A fitted model's guesses for possibly hypothetical materials (not calculations)

crystal  space group  method  effective hole mass [m_0]
Ca8Y4Pa3CoO24  Cc  ML-r²SCAN  9.2